Task: estimate the ML-HSE06 + spin-orbit coupling result for the Ga0.6875Al0.3125As/AlP0.75As0.25 heterojunction, coherently strained to (001)-oriented GaAs (remark: this method failed a lab check).
Answer: electron barrier from the first layer into the second -0.49 eV

Task: estimate the ML-HSE06 on a learned potential's paths result for O migration by the interstitial mechanism in BaSrLu4O8 (Cmcm) (charge: -2, path: the easiest).
Answer: migration barrier 0.65 eV

Q: What does ML-DD-RSH-CAM give for YZn2MoO6 (P-1)?
A: The estimated band gap is 2.58 eV.

Task: estimate the ML-r2SCAN+rVV10 result for Pnma TiSi(210) on R-3c FeBO3(0001) (remark: this method failed a lab check).
Answer: work of separation 1.57 J/m²

Q: What does ML-r2SCAN+rVV10 give for Fe4N(110) [Pm-3m] on RuSi(100) [P2_13] (remark: this method failed a lab check)?
A: The work of separation is 4.18 J/m².

Q: What does ML-r2SCAN+rVV10 give for HfTeO (0 0 1) (P2_1/m)?
A: The ionization potential is 5.27 eV.

Q: What does ML-r2SCAN meta-GGA give for Si(110) with an AuCu overlayer?
A: The interface energy is 0.67 J/m².

Task: estimate the ML-r2SCAN meta-GGA result for La3Zr (0001) (P6_3/mmc).
Answer: work function 3.25 eV

Q: What does ML-r2SCAN meta-GGA give for Ti4NiZn3 (P4/mmm)?
A: The plasma frequency is 2.80 eV.

Task: estimate the ML-r2SCAN+rVV10 result for Ba2ZnSb2(110) [Ibam] on MoS2(0001) [P6_3/mmc] (remark: this method failed a lab check).
Answer: work of separation 0.45 J/m²

Q: What does ML-HSE06 hybrid DFT give for the (010) surface of C9H6BrClS (P21/c) (from the bulk band edges)?
A: The ionization potential is 5.83 eV.

Task: estimate the ML-r2SCAN+rVV10 result for SrAu2SiSe4 (I222).
Answer: mean lattice thermal conductivity with one isotope of each element at 300 K by the Boltzmann equation in r2SCAN 0.84 W/(m K)

Q: What does ML-r2SCAN+rVV10 give for NbNF10 (P4/n)?
A: The formation energy is -2.08 eV per atom.

Task: estimate the ML-r2SCAN meta-GGA result for YAsO4 (1 0 1) (I4_1/amd) (from the bulk band edges).
Answer: ionization potential 6.08 eV

Q: What does an ML model of the study of a defect (r2SCAN+rVV10, against HSE06's band edges) give for P on S's site in PdGeS3 (C2/m) (remark: further charges may be stable)?
A: The defect's formation energy in mid-gap, under the growth that favours it is 1.60 eV.

Q: What does ML-r2SCAN+rVV10 give for the Ag(100)/1L-WS2 contact?
A: The unrelaxed work of separation is 0.68 J/m².

Task: estimate the ML-r2SCAN+U+rVV10 and HSE06 result for CdI2-type MnI2.
Answer: static dielectric constant 8.1

Task: estimate the ML-r2SCAN+rVV10 result for a-Ge–Sb–Te (16 at.% Ge, 22 at.% Sb and 62 at.% Te) (remark: a learned potential made the glass).
Answer: density 5.68 g/cm³

Task: estimate the ML-r2SCAN meta-GGA result for Sc2PtC (10-12) (P6_3/mmc).
Answer: work function 3.14 eV

Task: estimate the ML-r2SCAN meta-GGA result for MoP (1 0 1) (Pnma).
Answer: adsorption energy of S by r2SCAN -1.80 eV

Task: estimate the ML-r2SCAN with HSE06 band edges result for N-terminated diamond(100) with a Ti2Pd3 overlayer (remark: this method failed a lab check).
Answer: electron barrier 3.46 eV

Q: What does an ML model of a dielectric-dependent hybrid + spin-orbit coupling give for KSbO3/NaNbO3 on KTa0.75Sb0.25O3(001) (remark: this method failed a lab check)?
A: The electron barrier from the first layer into the second is 2.13 eV.

Task: estimate the ML-r2SCAN meta-GGA result for Ba10Ga3Ni2As20Au15 (Pm).
Answer: shear modulus 27.2 GPa

Task: estimate the ML-r2SCAN meta-GGA result for CrCd4Ga (11-22) (P-3m1).
Answer: work function 4.05 eV

Q: What does ML-r2SCAN+rVV10 give for Bi4Se5S (I4/m) (at 300 K)?
A: The isotopically pure lattice thermal conductivity is 1.20 W/(m K).

Q: What does ML-r2SCAN with hybrid band edges give for amorphous Zr0.7Sn0.3O1.71N0.19 in contact with 4H-SiC (remark: a learned potential made the glass; this method failed a lab check)?
A: The electron barrier is -0.39 eV.

Q: What does ML-r2SCAN meta-GGA give for a-SiPLaHfOx (Si:P:La:Hf = 60:28:8:4) (remark: a learned potential made the glass)?
A: The static dielectric constant is 5.36.

Q: What does ML-r2SCAN+rVV10 give for LiAgGa2S4 (Pc)?
A: The mean electron effective mass is 0.269 electron masses.

Q: What does ML-r2SCAN+rVV10 with HSE06 band edges give for HfS2(0001) [P-3m1] covered by MnPt(110) [P4/mmm] (remark: this method failed a lab check)?
A: The electron barrier is 0.24 eV.

Task: estimate the ML-r2SCAN with HSE06's shift result for amorphous Si53Nb47 oxide (remark: a learned potential made the glass; this method failed a lab check).
Answer: estimated Tauc gap 4.59 eV

Q: What does ML-r2SCAN+rVV10 with HSE06 band edges give for La2O3(110) [Ia-3] covered by Ba2Nb5O9(001) [P4/mmm] (remark: this method failed a lab check)?
A: The electron barrier is 1.46 eV.

Task: estimate the ML-r2SCAN meta-GGA result for Ra3Zr2S7 (1 0 5) (I4/mmm).
Answer: ionization potential 4.89 eV